Estimates for ideal, clean interfaces

formula & functional & remark & work of separation [J/m²] \\
\hline
hexagonal NdGa$_{2}$(10$\bar{1}$2)/rock-salt MgO(100) junction & ML-predicted r2SCAN+rVV10 & this method failed a lab check: work of separation & 0.88 \\
Ti(0001) on HfC(110) (rock salt structure) & ML-predicted r2SCAN+rVV10 & this method has passed no lab check, and failed one on pairs that react & 5.21 \\